Estimates, from a fitted model

# ML-estimated elastic stiffness c_33 [GPa]; ML-estimated bulk modulus [GPa]; ML-estimated formation energy [eV/atom]
Dy₄Ge₂S₃O₇: 210 118 -2.9
RbTa6Zn3O15: 232 137 -2.7
Mg₀.₀₀₃₅Zn₀.₀₃₁₅Zr₀.₀₃₅Al₀.₉₃N: 342 197 -1.6
Ca₃K₃Mn₂I₃F₁₀: 55 40.9 -3.1
Tl₃SbSe₃: 30.5 19.2 -0.35
Ba(ZnN)2: 194 90 -0.46
Cs₃Cr₂InSeI₁₀: 23.9 13.6 -1.1
I4/mmm PrRh₂P₂C: 241 151 -0.8
La3Si4: 136 76 -0.77
ScCr₂Ga₂N: 225 127 -0.66
Tm₂Al₀.₀₈Ni₀.₉₂Ge₂Fe₄: 202 129 -0.48
GeMn₂PrSi: 157 97 -0.59
YP₂: 157 82 -1.2
HoNi₂Cu₂C: 241 146 -0.26
I4₁/amd HoVTe₄: 79 38.7 -0.80
Ba₂CoFeAsO₃: 108 80 -2.0
KAgSO₄: 73 41.7 -1.6
YNi₂B₂Si: 284 170 -0.64
Re₂Ge: 452 265 -0.01
PNO₄: 31.5 16.2 -1.3
N₃LiCr₂O₈: 83 39.8 -1.1
P6/mmm NbNi₂: 389 204 -0.23
GeC: 405 198 0.12
P3̄m1 K₃AgCr₂O₈: 57 34.3 -1.8